Au<sub>3</sub>Cu<sub>2</sub>Sn (Pmm2); ML-r²SCAN; Poisson ratio: 0.432
Co<sub>4</sub>WY (Pbam); ML-r²SCAN; Poisson ratio: 0.338
BaSbSn (P-6m2); ML-r2SCAN+rVV10; Poisson ratio: 0.388
Hf<sub>4</sub>MgRh (F-43m); ML-r²SCAN; Poisson ratio: 0.324